Learned estimates of DFT results for real and hypothetical materials (not simulated directly).

## Sc2ZrO2 (space group I4/mmm), neutral Zr vacancy, Zr-rich
ML-r²SCAN results
net moment change: 0.00 Bohr magnetons

## SrFeO3 (space group Pnma), neutral Fe vacancy, Fe-rich
ML-r2SCAN+U results
net moment change: -5.35 Bohr magnetons

## ZrNb$_{3}$Pt$_{2}$C$_{2}$ (space group P3m1, no. 156), neutral missing Pt atom (VPt), platinum-rich environment
ML-r²SCAN results
net moment change: 0.00 Bohr magnetons

## SrTa$_{4}$O$_{11}$ (space group P6$_{3}$22, no. 182), neutral missing Ta atom (VTa), tantalum-rich environment
ML-r²SCAN results
net moment change: 1.02 Bohr magnetons

## Rb$_{2}$CaCd$_{2}$Te$_{4}$ (space group C2/m, no. 12), neutral missing Te atom (VTe), tellurium-rich environment
ML-r2SCAN+rVV10 results
net moment change: -0.01 Bohr magnetons

## LaNi$_{2}$Ti$_{2}$ (space group I4/mmm, no. 139), neutral missing Ni atom (VNi), nickel-rich environment
ML-r²SCAN results
net moment change: 0.00 Bohr magnetons

## Rh4LuPd5 (space group P4/mmm), neutral Rh vacancy, Rh-rich
ML-r²SCAN results
net moment change: 0.04 Bohr magnetons

## SrIn$_{2}$As$_{2}$ (space group P2/m, no. 10), neutral missing Sr atom (VSr), strontium-rich environment
ML-r2SCAN+rVV10 results
net moment change: 0.00 Bohr magnetons

## ZnSc4Al5 (space group P4/mmm), neutral Al vacancy, Al-rich
ML-r²SCAN results
net moment change: 0.00 Bohr magnetons

## LiCd$_{2}$AlSe$_{4}$ (space group I-42m, no. 121), neutral missing Al atom (VAl), aluminum-rich environment
ML-r2SCAN+rVV10 results
net moment change: 1.00 Bohr magnetons

## arsenic trioxide (space group Pccn, no. 56), neutral missing As atom (VAs), arsenic-rich environment
ML-r²SCAN results
net moment change: 1.01 Bohr magnetons

## germanium dioxide (space group P4$_{1}$2$_{1}$2, no. 92), neutral missing O atom (VO), oxygen-rich environment
ML-r²SCAN results
net moment change: 0.01 Bohr magnetons

## zirconium monosilicide (space group Pnma, no. 62), neutral missing Zr atom (VZr), zirconium-rich environment
ML-r²SCAN results
net moment change: 0.00 Bohr magnetons

## Ru$_{5}$Ge$_{4}$ (space group P4$_{1}$2$_{1}$2, no. 92), neutral missing Ge atom (VGe), germanium-rich environment
ML-r²SCAN results
net moment change: 0.00 Bohr magnetons

## K$_{2}$Ir$_{3}$O$_{9}$ (space group I23, no. 197), neutral missing O atom (VO), oxygen-rich environment
ML-r²SCAN results
net moment change: 0.05 Bohr magnetons

## GeTe (space group Pnma), neutral Te vacancy, Te-rich
ML-r2SCAN+rVV10 results
net moment change: 0.00 Bohr magnetons